## Al$_{3}$CuGe$_{2}$Te$_{2}$(110) surface in No. 80, from the bulk band edges
ML-r2SCAN meta-GGA results
ionization energy: 4.94 eV

## IrCS(010) surface in No. 61, from the bulk band edges
ML-r2SCAN meta-GGA results
ionization energy: 5.70 eV

## calcium lanthanum oxide CaLa$_{2}$O$_{4}$ in No. 167, (10$\bar{1}$1) facet, from the bulk band edges
ML-HSE06 hybrid DFT results
ionization energy: 5.17 eV

## WAcO$_{4}$Cl(10$\bar{1}$) surface in No. 14, from the bulk band edges
ML-HSE06 hybrid DFT results
ionization energy: 8.52 eV

## Ba2Zn3P2O2 in I4/mmm, (105) surface, from the bulk band edges
ML-HSE06 hybrid DFT results
ionization energy: 3.72 eV

## cesium aluminum sulfide Cs$_{3}$AlS$_{3}$ in No. 14, (100) facet, from the bulk band edges
ML-HSE06 hybrid DFT results
ionization energy: 3.98 eV

## Li$_{3}$AlH$_{2}$P$_{2}$O$_{9}$(20$\bar{1}$) surface in No. 12, from the bulk band edges
ML-HSE06 hybrid DFT results
ionization energy: 8.24 eV

## Sn2TeS in P21/m, (10-1) surface, from the bulk band edges
ML-r2SCAN meta-GGA results
ionization energy: 4.45 eV

## barium indium arsenide Ba$_{3}$InAs$_{3}$ in No. 64, (001) facet, from the bulk band edges
ML-HSE06 hybrid DFT results
ionization energy: 3.25 eV

## potassium palladium oxide K$_{2}$Pd$_{3}$O$_{4}$ in No. 70, (001) facet, from the bulk band edges
ML-HSE06 hybrid DFT results
ionization energy: 2.77 eV

## barium lutetium oxide Ba$_{3}$Lu$_{2}$O$_{6}$ in No. 82, (100) facet, from the bulk band edges
ML-HSE06 hybrid DFT results
ionization energy: 4.34 eV

## Cu$_{2}$Ba$_{2}$TeSF$_{2}$(001) surface in No. 51, from the bulk band edges
ML-r2SCAN meta-GGA results
ionization energy: 3.20 eV